A fitted model's guesses for materials that may not exist (not calculations):

* hexagonal NbAlCo14Sn4Mo [P-6m2, hexagonal]: ML-r²SCAN ⟨ε2^inter⟩ (800–2500 nm) 43.6
* rhombohedral Ti2As2C [R-3m, rhombohedral]: ML-r²SCAN ⟨ε2^inter⟩ (800–2500 nm) 22.6
* cubic Mg2PdSc [Fm-3m, cubic]: ML-r²SCAN ⟨ε2^inter⟩ (800–2500 nm) 28.1
* orthorhombic Zr2RhZn [Amm2, orthorhombic]: ML-r²SCAN ⟨ε2^inter⟩ (800–2500 nm) 47.7
* tetragonal La5GeZn4 [P-4m2, tetragonal]: ML-r²SCAN ⟨ε2^inter⟩ (800–2500 nm) 39.1
* monoclinic Mg2Ag4Zn3 [C2/m, monoclinic]: ML-r²SCAN ⟨ε2^inter⟩ (800–2500 nm) 22.5
* monoclinic Ho3LuGaBiSe2 [Pm, monoclinic]: ML-r2SCAN+rVV10 ⟨ε2^inter⟩ (800–2500 nm) 16.4
* tetragonal Sc4SnS2 [I41/amd, tetragonal]: ML-r²SCAN ⟨ε2^inter⟩ (800–2500 nm) 25.5
* orthorhombic BaPt2In5 [Immm, orthorhombic]: ML-r²SCAN ⟨ε2^inter⟩ (800–2500 nm) 37.3
* cubic RuIrAs [F-43m, cubic]: ML-r²SCAN ⟨ε2^inter⟩ (800–2500 nm) 21.4
* Zr2Rh5As [Pbam]: ML-r²SCAN ⟨ε2^inter⟩ (800–2500 nm) 33.6
* SrInO [C2]: ML-r²SCAN ⟨ε2^inter⟩ (800–2500 nm) 12.4
* tetragonal Be8Ru [I4/mmm, tetragonal]: ML-r²SCAN ⟨ε2^inter⟩ (800–2500 nm) 26.4
* tetragonal O2Pd4Zn3Si [P-4m2, tetragonal]: ML-r²SCAN ⟨ε2^inter⟩ (800–2500 nm) 26.7
* rhombohedral Ni3Au2Zn2 [R-3m, rhombohedral]: ML-r²SCAN ⟨ε2^inter⟩ (800–2500 nm) 36.3
* monoclinic CaMg2Ga2 [C2/m, monoclinic]: ML-r²SCAN ⟨ε2^inter⟩ (800–2500 nm) 22.4